Estimates, from a fitted model

For each compound: ML-estimated bulk modulus [gigapascals]; ML-estimated volume per atom [Å³/atom]; ML-estimated shear modulus G [GPa]; ML-estimated highest phonon frequency [cm⁻¹]
BH2 7.0 9.8 4.9 3086
CsNaMo3S10 17.0 26 9 531
Co2Cr3N (P4_132) 239 10.6 110 533
NiB4 227 7.4 150 1016
RuAs4 126 18.1 80 309
CsInCl4 11.5 33 5.6 327
CdSnSb2 47.9 34 18 190
Li2SrSn 31.5 24 23 319
MnVYC 128 14.6 64 602
Mg3PbI8 16.8 37 9 241
TaNbY 102 22 29 222
Fe1.19Mg0.81SiO4 145 10.3 68 970
Mn0.1Cd2.9N2 114 15.4 40 534
Pt0.59Rh0.41 272 14.5 110 215
Co(IO3)3 35.0 14.6 21 855
Nb2InB 167 15.8 90 625
Ca5As3H (P63/mcm) 50 23 33 607
Sr4La4Zn3PtO15 126 14.3 53 661
Ta0.54Mn2.46 156 13.0 90 330
Ni2FeF6 107 11.5 40 528
Fe1.57Zr0.1F2.43 84 12.4 29 527
Ga3Rh5 203 13.7 72 267
AlHg3F9 64 13.7 20 612
Zr2Pt3Au 195 17.3 71 193